Output of a DFT surrogate for known or invented materials

Compound; Space group; Functional; Volume [Å³/atom]
NaPt2S3; R-3m; ML-optB86b-vdW; 20.3
Zr5Co4Al; P4/mmm; ML-DFT (r2SCAN); 17.0
ScB5O9; P21/c; ML-DFT (r2SCAN); 10.3
GaAlO2; R-3m; ML-hybrid DFT (HSE06); 10.20
Ba3K3La4MgZn; Pmmn; ML-DFT (r2SCAN); 47.5
CrN4Sr; I41/amd; ML-revTPSS; 14.0
Ca2NbO6Sb; P42212; ML-r2SCAN+U; 14.6
CaHf2In2Pd5Sn2; Cm; ML-DFT-PBEsol; 19.8
Cu7Rh; Fm-3m; ML-DFT (r2SCAN); 11.8
As3Cs4; Cmcm; ML-r2SCAN+rVV10; 40.3
Pt20Si6U3; R-3; ML-DFT (r2SCAN); 16.5
Ba2Cr3Cu12LaSe19Y; P2/m; ML-r2SCAN+rVV10; 21.6
Sc2Tc3OsRh7; R-3m; ML-DFT (r2SCAN); 14.8
Ge3RuY4; Pmm2; ML-DFT (r2SCAN); 22.7
NiIr2S5; C2/c; ML-r2SCAN+U; 16.3
Cu2O4PbTe; R-3; ML-r2SCAN+rVV10; 14.6
BRu; Cmcm; ML-DFT (r2SCAN); 10.18
Bi3Ce2U; Immm; ML-r2SCAN+rVV10; 34.3
Al12Hf4Ni; Cm; ML-DFT (r2SCAN); 16.5
As2BaMgO9V; P21/c; ML-r2SCAN+U; 13.7
AuNi2Pd3; Pmma; ML-DFT (r2SCAN); 14.1
Mn9NbTa2; P3m1; ML-DFT (r2SCAN); 14.0
Cr6Pt15Sn4Zr9; R3m; ML-DFT (r2SCAN); 17.8
GeN2Sr; Pca21; ML-hybrid DFT (HSE06); 14.9